ML estimates for possibly hypothetical materials (not simulated directly)

[ML-r²SCAN+rVV10 shifted to the HSE06 gap] Na2PuF2Cl4 (space group R3m): efficiency of an ideal solar cell 0.5 μm thick by direct absorption = 2.4 %
[ML-DFT-r2SCAN] monoclinic Ba7CeMn4Fe2O18 (space group P2/m): Curie Weiss temperature = -481 K
[ML-DFT-r2SCAN] monoclinic ordered YAgSe0.5S1.5 (space group Cm): hole polaron mass = 0.74 m_e
[ML-r²SCAN+U] orthorhombic CoRh2F11 (space group Iba2): spin polarisation of current = -99 %
[ML-DFT-r2SCAN] tetragonal Ni2Au3In (space group P4/mmm): bulk over shear modulus = 5.14
[ML-DFT-r2SCAN] monoclinic LuCu2O4 (space group C2/c), absolute temperature 300 K: frequency below which heat is carried (90%) = 153 cm-1
[ML-DFT-r2SCAN] orthorhombic CuPSe2 (space group Pnma): volume = 22.1 Å³/atom
[ML-DFT-r2SCAN] CdGeAsP (space group I212121), at 300 K: tunnelling percent of conductivity = 0.9
[ML-DFT-r2SCAN] orthorhombic Y9Ge2TePtS4 (space group Immm): width of hyperbolic range = 0.000 eV
[ML-DFT-r2SCAN] triclinic RaGa2GeS6 (space group P1): distance to the next conduction band = 0.30 eV
[ML-DFT-r2SCAN] trigonal Ag5MgSbO6 (space group P-31c): hole mass (in the ab plane) = 1.67 m_e
[ML-DFT-r2SCAN] Mg3Zn3Ge2Mo6Ir3 (space group I-4): permittivity at 633 nm (ε1) = 10.9
[ML-DFT-r2SCAN] orthorhombic Y3Ag4Ga4 (space group Immm): reflectance (450 nm) = 41.3 %
[ML-r²SCAN+rVV10] trigonal Ni5In2Te4 (space group P-3m1): colour CIELAB (L*) = 76.4
[ML-DFT-HSE06] orthorhombic Ca4Y6O13 (space group Amm2): density = 4.48 g/cm³
[ML-r²SCAN shifted to the HSE06 gap with spin–orbit coupling] monoclinic LiInI4 (space group C2/m): onset of direct absorption at 10 per μm = 2.83 eV